Machine-learning estimates for materials that may not exist

With ML-r2SCAN+rVV10, we obtain for melt-quenched amorphous GeO$_{2}$-Al$_{2}$O$_{3}$-In$_{2}$O$_{3}$ (molar ratio 63.9:24.5:11.6) (remark: a learned potential made the glass) a density (d) of 4.44 g/cm3.
Calculations on melt-quenched amorphous HfO$_{2}$-SiO$_{2}$-Nb$_{2}$O$_{5}$ (molar ratio 52:35:13) with ML-r2SCAN+rVV10 (remark: a learned potential made the glass) yield a density (d) of 5.77 g/cm3.
Calculations on melt-quenched amorphous As$_{54}$Se$_{26}$Ge$_{20}$ with ML-r2SCAN+rVV10 (remark: a learned potential made the glass) yield a density (d) of 4.68 g/cm3.
With ML-r2SCAN+rVV10, we obtain for melt-quenched amorphous Sb$_{54}$Ge$_{32}$Te$_{14}$ (remark: a learned potential made the glass) a density (d) of 5.87 g/cm3.
With ML-r2SCAN meta-GGA, we obtain for a-W$_{61}$Fe$_{28}$B$_{11}$ (remark: a learned potential made the glass) a density (d) of 15.57 g/cm3.
Calculations on amorphous Hf58Al23Zr19 oxide with ML-r2SCAN+rVV10 (remark: a learned potential made the glass) yield a density (d) of 7.59 g/cm3.
Calculations on melt-quenched amorphous S$_{46}$Te$_{28}$Si$_{22}$Sb$_{4}$ with ML-r2SCAN+rVV10 (remark: a learned potential made the glass) yield a density (d) of 3.26 g/cm3.
Calculations on amorphous Si87Ba6Y5B2 oxynitride with 22% N with ML-r2SCAN+rVV10 (remark: a learned potential made the glass) yield a density (d) of 2.82 g/cm3.
Calculations on melt-quenched amorphous Zr$_{0.69}$Hf$_{0.22}$La$_{0.09}$O$_{1.06}$N$_{0.6}$ with ML-r2SCAN+rVV10 (remark: a learned potential made the glass) yield a density (d) of 6.57 g/cm3.
With ML-r2SCAN+rVV10, we obtain for melt-quenched amorphous SiO$_{2}$-Al$_{2}$O$_{3}$-B$_{2}$O$_{3}$ (molar ratio 92.5:4.3:3.2) (remark: a learned potential made the glass) a density (d) of 2.21 g/cm3.
With ML-r2SCAN meta-GGA, we obtain for melt-quenched amorphous B$_{46}$N$_{43}$Mo$_{11}$ (remark: a learned potential made the glass) a density (d) of 3.71 g/cm3.
With ML-r2SCAN+rVV10, we obtain for amorphous Si88La12 oxide (remark: a learned potential made the glass) a density (d) of 2.77 g/cm3.